Estimates, from a fitted model

# ML-estimated bandgap [electron volts]; ML-estimated volume per atom [Å³]; ML-estimated bulk modulus [gigapascals]
NdTm3O6: 5.1, 14.6, 154
Co2Pb2Se2O11: 2.7, 13.4, 74
LiCdAs: 0.60, 20, 52
Ba3SnLaSe6: 2.0, 31, 39.0
GdCrSeO6: 3.2, 12.0, 144
Yb0.4Sm0.6NbO4: 4.6, 12.4, 166
SrMg4Te5: 2.8, 31, 37.4
C0.6B0.4: 1.8, 8.1, 188
Mg2Sb3Os3Se7: 0.73, 22, 62
KYGeSe4: 2.2, 28, 23.8
ScAg0.99Tl0.01S2: 2.0, 19.8, 71
CsTa3MnTe2O14: 2.9, 14.6, 97
Lu0.67Sm0.33VO4: 3.6, 13.4, 134
Ba3Ta1.2P0.8Se9: 1.6, 29, 28.1
SrIn2Se4: 2.4, 29, 32.5
Ga1.11Sb0.89Te0.15: 0.72, 28, 56